Surrogate-model predictions

* w-AlN, Lu-for-Al substitution adjacent to a Fe-for-Al substitution: estimated DFT-HSE06 complex binding energy for Fermi energy at the conduction band edge (> 0 is attractive) 0.18 eV